formula & theory & interface energy [J/m2] \\
\hline
Ti3Rh5 contact to AlSb(001) & ML-r2SCAN & 0.4 \\
Cu2As contact to GaN(000-1) & ML-r2SCAN & 1.2 \\
Zr3Au contact to AlN(0001) & ML-r2SCAN & 1.6 \\
Ti3Pt5 contact to InAlP2(110) & ML-r2SCAN & 0.7 \\
Sn on diamond(001) & ML-r2SCAN & 4.2 \\
Hf4CuSi4 contact to GaAs(110) & ML-r2SCAN & 0.8 \\
MoB contact to InP(110) & ML-r2SCAN & 1.7 \\
HfAl3 contact to β-Ga2O3(001) & ML-r2SCAN & -1.9 \\